{"compound": "Ga1 Ti4 Zn1", "space_group": "Cmmm", "method": "ML-DFT (r2SCAN)", "reflectance (λ = 450 nm) [%]": 53.7}
{"compound": "ScBe2Ti4N6", "space_group": "P3m1", "method": "ML-DFT (r2SCAN)", "theoretical density [g cm⁻³]": 4.73}
{"compound": "Na4 O12 Si3 Ti2", "space_group": "Pm", "method": "ML-r2SCAN + SOC", "valence-band spin splitting [meV]": 0.02}
{"compound": "Mn1 Mo1 V1", "space_group": "Fmm2", "method": "ML-DFT (r2SCAN)", "width of the energy range where the principal components of Re ε differ in sign [eV]": 0.000}
{"compound": "Ba1 Hf1 P2", "space_group": "I4_1/amd", "method": "ML-DFT (r2SCAN)", "reflectance (λ = 550 nm) [%]": 35.8}
{"compound": "Ba1 O12 P3 W3", "space_group": "Imma", "method": "ML-r2SCAN+U", "phonon free energy at 1000 K [meV/atom]": -185}
{"compound": "In0.9375Ga0.0625P0.5Sb0.5–InAs heterointerface, pseudomorphic on InAs(110)", "method": "ML-HSE06 + SOC", "predicted band gap E_g of InAs [eV]": 0.289}
{"compound": "Pd5 Si1 Y1", "space_group": "P4/mmm", "method": "ML-DFT (r2SCAN)", "energy of the lowest-lying plasmon [eV]": 11.3}